Estimated by a model fitted to DFT

At the surrogate r2SCAN+rVV10 level, orthorhombic Y₄C₅(110)/cubic SrMg(110) shows a W_sep of 1.51 J/m^2.

According to surrogate r2SCAN+rVV10, R-3m PdCoO2(01-12) on Pm-3m FeCo(110) has a W_sep of 3.03 J/m^2.

At the surrogate r2SCAN+rVV10 level, C2/m Nb2Se(001) on P63/mmc Os(10-11) shows a W_sep of 2.9 J/m^2.

At the surrogate r2SCAN+rVV10 level, cubic TaN(100)/orthorhombic Ba₅Sb₄(100) (remark: this method failed a lab check: work of separation) shows a W_sep of 1.18 J/m^2.

At the surrogate r2SCAN+rVV10 level, rhombohedral Ba₃As₂O₈(0001)/rhombohedral RbTmO₂(0001) shows a W_sep of 0.55 J/m^2.

At the surrogate r2SCAN+rVV10 level, R-3 ZnTiO3(10-14) on Fd-3m MgSc2S4(110) shows a W_sep of 1.3 J/m^2.

At the surrogate r2SCAN+rVV10 level, TiSi₂(010) [Fddd]/tetragonal VNi₃(112) shows a W_sep of 4.18 J/m^2.

At the surrogate r2SCAN+rVV10 level, P6/mmm YSi2(10-10) on I41/amd Sn(100) shows a W_sep of 1.09 J/m^2.

At the surrogate r2SCAN+rVV10 level, cubic LaZn(100)/cubic CaS(100) (remark: this method failed a lab check: work of separation) shows a W_sep of 0.88 J/m^2.

According to surrogate r2SCAN+rVV10, Fm-3m KBr(110) on R-3c LaAlO3(10-14) has a W_sep of 0.44 J/m^2.

At the surrogate r2SCAN+rVV10 level, Cmcm NiB(010) on Pm-3m PrHg(110) shows a W_sep of 2.38 J/m^2.

At the surrogate r2SCAN+rVV10 level, hexagonal Cd(0001)/cubic HfO₂(110) (remark: this method failed a lab check: work of separation) shows a W_sep of 0.66 J/m^2.

According to surrogate r2SCAN+rVV10, tetragonal Ta₂Si(101)/α-Ge₃N₄(101̄0) (remark: this method failed a lab check: work of separation) has a W_sep of 4.14 J/m^2.

According to surrogate r2SCAN+rVV10, fcc Cu(110)/D0a TaNi₃(010) has a W_sep of 4.09 J/m^2.

According to surrogate r2SCAN+rVV10, cubic YH₂(111)/tetragonal Ti₂N(210) has a W_sep of 1.83 J/m^2.

At the surrogate r2SCAN+rVV10 level, Sc(0001) bonded to β-gallia-type Al₂O₃(100) (remark: this method failed a lab check: a work of adhesion's change between two substrates) shows a W_sep of 1.42 J/m^2.